Surrogate-model predictions

* alpha-GaN, W on Ga's site next to W on Ga's site: surrogate HSE06 neutral complex dissociation energy 0.87 eV
* beta-Ga2O3, nearest-neighbor pair of a Ga interstitial and Mo on the Ga site: estimated HSE06 (remark: shallow levels aren't counted) (+5/+4) level measured from the valence band maximum 1.17 eV
* hexagonal La2O3, 1NN complex of substitutional La on the O site with a single As atom replacing O: surrogate HSE06 binding energy when E_F lies at mid-gap 1.8 eV
* fluorite CaF2, interstitial Be in charge state +2: estimated r2SCAN migration barrier 0.95 eV
* zinc-blende GaP, Te at a P site paired with a Te atom occupying a P site: ML-HSE06 charge-neutral pair binding energy -0.41 eV
* α-quartz SiO2 [P3221], Sb_Si-V_O pair: ML-predicted HSE06 (remark: shallow levels aren't counted) +1/0 thermodynamic level (from VBM) 4.77 eV
* ZrO2 [P21/c], Na migration by the interstitial mechanism, monoclinic, charge +1: estimated r2SCAN migration energy 2.32 eV
* wurtzite AlN, complex of a Ca atom occupying an Al site and interstitial Li: ML-HSE06 binding energy (positive if they attract) (Fermi level at the conduction band's bottom) 0.7 eV
* rutile SnO2, nearest-neighbour configuration of the Co interstitial and a single Mn interstitial: surrogate HSE06 binding energy (attraction positive) for Co_i(+2) + Mn_i(+3) → Co_i–Mn_i(+5) -1.66 eV
* hafnon (HfSiO4), C-on-O substitution directly beside Be at a site normally held by Si: ML-predicted HSE06 (remark: shallow levels aren't counted) position of the +4/+3 level above the VBM 1.99 eV
* h-BN [P63/mmc], Hf_B-Na_B pair: surrogate HSE06 binding energy (positive if they attract) (Hf_B(+1) + Na_B(-2) → Hf_B–Na_B(-1)) 2.48 eV
* rutile TiO2 [P42/mnm], complex of Cl in place of one O atom and a Be atom at an interstitial site: estimated HSE06 (remark: shallow levels aren't counted) thermodynamic +5/+3 level above the valence band 0.38 eV
* Y2O3 [Ia-3], W_Y–V_Y pair with charge -2, bixbyite: estimated HSE06 hopping barrier for long-range diffusion 3.33 eV
* sinoite (Si2N2O), single Lu atom replacing Si directly beside In occupying one Si site: estimated HSE06 (remark: shallow levels aren't counted) position of the 0/-1 level above the VBM 1.19 eV
* 2H-MoS2, interstitial vanadium adjacent to interstitial fluorine: ML-estimated hybrid DFT (HSE06) binding energy of the complex for neutral defects (> 0 is attractive) 1.87 eV
* zinc-blende ZnS, O_S-V_Zn complex: ML-predicted HSE06 (remark: shallow levels aren't counted) (0/-1) level measured from the valence band maximum 0.91 eV
* silicon, Ge on Si's site next to Pt on Si's site: ML-HSE06 binding energy (positive if they attract) (Fermi level at the conduction band's bottom) 0.01 eV
* β-Si3N4 [P63/m], nearest-neighbor pair of an extra, interstitial hydrogen atom and selenium substituting for nitrogen: estimated HSE06 binding energy (positive if they attract) (Fermi level at the valence band's top) -0.66 eV
* rhombohedral LaAlO3, Ta-on-Al substitution directly beside the Mo_La substitutional defect: estimated HSE06 (remark: shallow levels aren't counted) ε(+4/+3) referenced to the valence band edge 2.09 eV
* 4H-SiC [P63mc], complex of K replacing a Si atom and a N_C substitution: ML-estimated HSE06 (remark: shallow levels aren't counted) location of ε(+1/0) above the valence band edge 0.52 eV
* wurtzite ZnO [P63mc], complex of P occupying one Zn site and Re at a site normally held by Zn at nearest-neighbour separation: ML-HSE06 (remark: shallow levels aren't counted) ε(+6/+5) − E_V 0.35 eV
* InGaZnO4 [P2/m], substitutional Al on the Ga site directly beside Sr on the Ga sublattice, an ordered alloy: estimated HSE06 reaction energy gain for Al_Ga(0) + Sr_Ga(-1) → Al_Ga–Sr_Ga(-1) 0.06 eV
* diamond-cubic germanium, vanadium in an interstitial position complexed with substitutional B: estimated HSE06 hybrid DFT binding energy (positive if they attract) (B_Ge(-1) + vanadium_i(+1) → B_Ge–vanadium_i(0)) 0.45 eV
* cubic Sc2O3, boron at a scandium site paired with zinc in place of one scandium atom: surrogate HSE06 energy lowering upon pairing, B_Sc(0) + Zn_Sc(+1) → B_Sc–Zn_Sc(+1) 0.97 eV
* monoclinic HfO2, Y at a Hf site next to a Fe_i interstitial: ML-HSE06 (remark: shallow levels aren't counted) (+1/0) level measured from the valence band maximum 2.59 eV
* alpha-Al2O3, Ba in place of one Al atom next to substitutional Si on the Al sublattice: ML-estimated HSE06 (remark: shallow levels aren't counted) +3/+2 thermodynamic level (from VBM) 0.02 eV
* zinc-blende GaAs, Si occupying one As site and Y at a site normally held by Ga side by side: ML-estimated HSE06 binding energy (positive if they attract) (Fermi level at mid-gap) -0.12 eV
* quartz-type GeO2, one Si atom in place of a host O atom immediately neighbouring Be substituting for Ge: estimated HSE06 (remark: shallow levels aren't counted) energy of the +4/+2 transition above the valence band top 1.6 eV
* ceria (CeO2), complex of one As atom in place of a host O atom and the Cl_i defect at nearest-neighbour separation: estimated HSE06 (remark: shallow levels aren't counted) (+8/+6) level measured from the valence band maximum 0.78 eV
* YOF, interstitial P atoms, q = +3, rhombohedral: estimated r2SCAN migration enthalpy 1.6 eV
* tetragonal SrTiO3, V_Sr defect as a nearest neighbour of Cu at a site normally held by Sr: surrogate HSE06 (remark: shallow levels aren't counted) +1/0 level, VBM-referenced 0.64 eV
* bixbyite In2O3, complex of Sc replacing an In atom and a K_i interstitial: ML-estimated HSE06 binding energy evaluated at the host's own trapped hole's level -0.06 eV